Predictions of a model fitted to DFT for known or invented materials (not first-principles results).

- glassy La2O3-HfO2-ZrO2 (molar ratio 26.6:54.4:19): ML-r2SCAN (remark: a learned potential made the glass) static relative permittivity εr 22.4
- amorphous Cr85Si15 oxide: ML-r2SCAN (remark: a learned potential made the glass) static relative permittivity εr 9.7
- glassy Y2O3-HfO2 (molar ratio 90.5:9.5): ML-r2SCAN (remark: a learned potential made the glass) static relative permittivity εr 18.5
- amorphous Zr55Y45 oxynitride with 16% N: ML-r2SCAN (remark: a learned potential made the glass) static relative permittivity εr 22.8
- glassy SnO2-WO3-Ga2O3-GeO2 (molar ratio 86.2:8.2:2.6:3.1): ML-r2SCAN (remark: a learned potential made the glass) static relative permittivity εr 14.5
- amorphous Al55Te25Ti20 oxide: ML-r2SCAN (remark: a learned potential made the glass) static relative permittivity εr 13.6
- glassy SiO2-B2O3-P2O5-BaO (molar ratio 69.9:12.3:10.4:7.4): ML-r2SCAN (remark: a learned potential made the glass) static relative permittivity εr 4.54
- glassy GeO2-TiO2 (molar ratio 67:33): ML-r2SCAN (remark: a learned potential made the glass) static relative permittivity εr 9.0
- glassy HfO2-TiO2-Ga2O3 (molar ratio 68.7:28.7:2.6): ML-r2SCAN (remark: a learned potential made the glass) static relative permittivity εr 21.1
- glassy ZnO-SiO2-P2O5 (molar ratio 76:19.8:4.2): ML-r2SCAN (remark: a learned potential made the glass) static relative permittivity εr 9.8
- amorphous Si42B40Al18 oxynitride with 16% N: ML-r2SCAN (remark: a learned potential made the glass) static relative permittivity εr 4.64
- glassy ZrO2-SrO (molar ratio 90:10): ML-r2SCAN (remark: a learned potential made the glass) static relative permittivity εr 22.5